- NaSmSe2 (R-3m), Zr on Sm's site: ML-DD-RSH-CAM (remark: further charges may be stable; 4f levels left out) transition level above valence band (+1/0) 2.47 eV
- BiInS3 (Pnma), F on S's site: ML-HSE06 (remark: further charges may be stable) transition level above valence band (+1/0) 2.20 eV
- AgCd₂InSe₄ (I-42m), Y-on-Cd substitution (Y_Cd): ML-r2SCAN+rVV10 with HSE06 band edges (remark: further charges may be stable) transition level above valence band (+1/0) 1.19 eV
- BeMgSn₂As₄ (I-4), Sn-on-Mg antisite defect (Sn_Mg): ML-HSE06 (remark: further charges may be stable) transition level above valence band (+1/0) 1.21 eV
- AgCuHgSiS₄ (I-4), La-on-Hg substitution (La_Hg): ML-r2SCAN with HSE06 band edges (remark: further charges may be stable) transition level above valence band (+1/0) 1.43 eV
- LaSb5O12 (R-3m), O vacancy: ML-HSE06 (remark: further charges may be stable) transition level above valence band (+1/0) 1.99 eV
- SiS₂ (I-42d), Co-on-Si substitution (Co_Si): ML-HSE06 (remark: further charges may be stable) transition level above valence band (+1/0) 0.17 eV
- MnZrSe3 (P21/m), interstitial Li: ML-r2SCAN with HSE06 band edges (remark: further charges may be stable) transition level above valence band (+1/0) 1.00 eV
- Y₃Ag₃Sb₄ (I-43d), Zr-on-Y substitution (Zr_Y): ML-HSE06 (remark: further charges may be stable) transition level above valence band (+1/0) 0.77 eV
- HoWO₄Cl (P4/nmm), Ho vacancy (V_Ho): ML-r2SCAN with HSE06 band edges (remark: further charges may be stable; 4f levels left out) transition level above valence band (+1/0) 1.04 eV
- CuAlS₂ (I-42d), Au-on-Cu substitution (Au_Cu): ML-HSE06 (remark: further charges may be stable) transition level above valence band (+1/0) 0.26 eV
- PbTi₂O₆ (C2/m), H in an interstitial position (Hᵢ): ML-HSE06 (remark: further charges may be stable) transition level above valence band (+1/0) 2.20 eV
- NaCuNb₂S₄ (P3m1), La-on-Na substitution (La_Na): ML-DD-RSH-CAM (remark: further charges may be stable) transition level above valence band (+1/0) 1.02 eV
- SnNb₂O₇ (Cm), Ni-on-Nb substitution (Ni_Nb): ML-DD-RSH-CAM (remark: further charges may be stable) transition level above valence band (+1/0) 1.47 eV
- Li₄TaNb₃O₁₂ (R3), H in an interstitial position (Hᵢ): ML-HSE06 (remark: further charges may be stable) transition level above valence band (+1/0) 4.36 eV
- CdGaON (Pca2₁), In-on-Cd substitution (In_Cd): ML-HSE06 (remark: further charges may be stable) transition level above valence band (+1/0) 1.64 eV
- CdGeAsP (I2₁2₁2₁), Fe-on-Ge substitution (Fe_Ge): ML-DD-RSH-CAM (remark: further charges may be stable) transition level above valence band (+1/0) 0.01 eV
- LaNbO4 (P3121), La on Nb's site: ML-r2SCAN with HSE06 band edges (remark: further charges may be stable) transition level above valence band (+1/0) 1.49 eV
- Ba₅Se₄S (Immm), Pr-on-Ba substitution (Pr_Ba): ML-r2SCAN+rVV10 with HSE06 band edges (remark: further charges may be stable; 4f levels left out) transition level above valence band (+1/0) 2.80 eV
- Be2Ge2AsP3 (C2), Sb on Ge's site: ML-DD-RSH-CAM (remark: further charges may be stable) transition level above valence band (+1/0) 1.46 eV
- Ag₃GeF₇ (Cm), Ga-on-Ge substitution (Ga_Ge): ML-HSE06 (remark: further charges may be stable) transition level above valence band (+1/0) 0.15 eV
- BaSr₂RhO₄F (I4/mcm), Rh vacancy (V_Rh): ML-HSE06 (remark: further charges may be stable) transition level above valence band (+1/0) 0.40 eV
- Rb₃LaY₂S₆ (C2/m), Y-on-Rb antisite defect (Y_Rb): ML-HSE06 (remark: further charges may be stable) transition level above valence band (+1/0) 3.26 eV
- Cd₃ZnTe₄ (P-43m), Sc-on-Cd substitution (Sc_Cd): ML-HSE06 (remark: further charges may be stable) transition level above valence band (+1/0) 1.69 eV
- Nb2O5 (C2/c), W on Nb's site: ML-r2SCAN with HSE06 band edges (remark: further charges may be stable) transition level above valence band (+1/0) 3.56 eV
- Cu₂GaBSe₄ (I-4), Mn-on-Ga substitution (Mn_Ga): ML-HSE06 (remark: further charges may be stable) transition level above valence band (+1/0) 0.01 eV
- HfS₂ (R-3m), F-on-S substitution (F_S): ML-r2SCAN+rVV10 with HSE06 band edges (remark: further charges may be stable) transition level above valence band (+1/0) 1.78 eV
- BaSr₂F₆ (I4/mmm), La-on-Sr substitution (La_Sr): ML-r2SCAN with HSE06 band edges (remark: further charges may be stable) transition level above valence band (+1/0) 8.02 eV
- ZnBeS2 (Pna21), Zn on S's site: ML-r2SCAN with HSE06 band edges (remark: further charges may be stable) transition level above valence band (+1/0) 2.47 eV
- AgCuInGaTe₄ (I-4), Ni-on-Cu substitution (Ni_Cu): ML-r2SCAN+rVV10 with HSE06 band edges (remark: further charges may be stable) transition level above valence band (+1/0) 0.30 eV
- ZnZrNb₂O₈ (P2), Al-on-Zn substitution (Al_Zn): ML-r2SCAN with HSE06 band edges (remark: further charges may be stable) transition level above valence band (+1/0) 4.13 eV
- LaPaGe₂O₈ (I-4m2), F-on-O substitution (F_O): ML-r2SCAN with HSE06 band edges (remark: further charges may be stable) transition level above valence band (+1/0) 3.71 eV